Note: every value here is a machine-learned estimate of the named method's result; none was calculated or measured. Some random noise has been added.

The value we adopt for the ML-estimated HSE06 binding energy (positive if they attract) (between neutral defects) of interstitial Mn next to interstitial Nb in zinc-blende ZnSe (F-43m) is 3.0 eV.
Our ML-estimated HSE06 estimate of the binding energy (positive if they attract) (between neutral defects) for the La(Sn)–Cuᵢ center in tetragonal tin monoxide is 1.0 eV.
Our ML-estimated r²SCAN estimate of the work of separation for a layer of cadmium (0001) on a substrate of B-terminated ditantalum boride (001) with 7.0 Zr atoms per square nanometre sandwiched between them (remark: not checked against measurements) is 2.2 J m⁻².
Method: ML-estimated HSE06; property: binding energy (neutral pair from neutral constituents, isolated defects minus complex); structure: a defect pair of hydrogen in an interstitial position and an yttrium-for-silicon substitution in zinc-blende SiGe (F-43m, atomically ordered alloy); value: about 2.4 eV.
The ML-estimated r²SCAN+rVV10 work of separation after relaxation for a layer of molybdenum (110) on a substrate of β-gallia-type gallium oxide (100) with 0.60 ML of C sandwiched between them (remark: this method failed a lab check: a work of adhesion's change between two substrates) is about 0.97 J m⁻².
Q: What is the ML-estimated r²SCAN dopant segregation energy (positive if the dopant prefers the semiconductor interior to every interface site) for substitutional Bi on the Si site at the interface of molybdenum mononitride on silicon (110) (remark: an idealized interface)? A: -0.5 eV.
Note that the ML-estimated r²SCAN energy of segregation (dopant at the optimal interface site minus dopant in the semiconductor) for In substituting for Si at the interface between Cu₃Se₂ (relaxed from COD 9009856) and silicon (001) (remark: an idealized interface) is -1.4 eV.
The entry for Te at a site normally held by Ge at the boundary between germanium (001) and a film of a-PrYO₃ (remark: an idealized interface; a learned potential made the glass) records the ML-estimated r²SCAN interface segregation energy (lowest-energy interface site minus semiconductor bulk site) as about -3.1 eV.
At the ML-estimated r²SCAN level, the work of separation (relaxed, with the impurity staying on whichever surface gives the lower energy) for iridium oxide (100) coated with titanium aluminide (101), with a sheet density of 7.1e14 Cl atoms per cm² at the boundary (remark: not checked against measurements) is 2.1 J m⁻².
If you need the relaxed film-substrate work of separation for a layer of cobalt (0001) on a substrate of ceria (111) with 3.9e14 O atoms per square centimetre sandwiched between them (remark: not checked against measurements), ML-estimated r²SCAN gives 1.3 J m⁻².
Based on ML-estimated r²SCAN, the best-site segregation energy for Zn occupying one Si site in the interfacial region of Rh₂Ge (Co2Si type)/SiGe (001) (remark: an idealized interface) is estimated at -1.1 eV.
Going by ML-estimated HSE06, the pairing energy for neutral pair from neutral constituents (positive if bound) for the Fe_i-C_O associate in monoclinic HfO2 should be about 5.1 eV.
Evaluating the bulk-to-interface transfer energy (dopant energy at the best interface site minus that in the semiconductor) for the S_i defect at the junction of a-Sc₀.₉Hf₀.₁O₁.₅₅ and silicon (001) (remark: an idealized interface; a learned potential made the glass) with ML-estimated r²SCAN gives -2.3 eV.
With ML-estimated HSE06, the pair binding energy for neutral defects (energy released on pairing) for Sr on Si's site next to vanadium on Si's site in zinc-blende SiGe (F-43m, an ordered alloy) is 1.50 eV.
